rhombohedral CaTiO3 (space group #161), (11-20) face by ML-r2SCAN → ionization potential 6.72 eV
Li2MgSnTe4 (space group P4/ncc), (100) surface by ML-r2SCAN → ionization potential 5.74 eV
triclinic K2Sn3O6(O2) (space group #2), (001) face by ML-r2SCAN → ionization potential 3.82 eV
orthorhombic Ag2CaGeS4 (space group #31), (110) face by ML-r2SCAN → ionization potential 5.45 eV
Sr3Hf2Sn3Au6Se17 (space group C2221), (011) surface by ML-r²SCAN+rVV10 → ionization potential 5.58 eV
RbNa2BSe3 (space group Pm), (021) surface by ML-r2SCAN → ionization potential 4.16 eV
Li2ZnSnSe4 (space group I-42m), (100) surface by ML-r²SCAN+rVV10 → ionization potential 6.18 eV
FeMoF6 (space group P4122), (110) surface by ML-r²SCAN+U → ionization potential 6.89 eV
orthorhombic BeSiP2 (space group #26), (001) face by ML-r²SCAN+rVV10 → ionization potential 5.47 eV
orthorhombic Cu9Al27Sb17PSe18 (space group #25), (100) face by ML-r2SCAN → ionization potential 4.92 eV
HgSnSiO5 (space group C2/c), (100) surface by ML-r2SCAN → ionization potential 7.03 eV
K2Cr2O7 (space group C2/c), (11-1) surface by ML-r2SCAN → ionization potential 7.17 eV